Within an ML model of a dielectric-dependent hybrid+SOC, the junction between YScO3 and NaSbO3, (001) orientation, at the in-plane lattice constant of La0.5Y0.5AlO3 (remark: this method failed a lab check) is found to have a conduction band offset of NaSbO3 with respect to YScO3 of -3.80 eV.